Predictions of a model fitted to DFT for materials that may not exist (not first-principles results):

Crystal, Space group, Theory, E_coh per atom [eV atom⁻¹]
BaAl2At8, "I422, tetragonal", ML-r2SCAN+rVV10, 2.95
Mg4BiCuGe2, P-6m2, ML-r2SCAN meta-GGA, 2.72
La2TiMgNb2S2, "P-4m2, tetragonal", ML-r2SCAN meta-GGA, 5.10
Li3IrPt4, "P3m1, trigonal", ML-r2SCAN meta-GGA, 4.79